Estimates for ideal, clean interfaces

TiB2 (0001) (P6/mmm)/YCuS2 (001) (Pnma) / ML-predicted r²SCAN+rVV10 (remark: this method failed a lab check: work of separation) / work of separation per unit area 2.59 J m⁻²
Fm-3m Au(100) on P-31m Ta2N(0001) / ML-predicted r²SCAN+rVV10 / work of separation per unit area 4.7 J m⁻²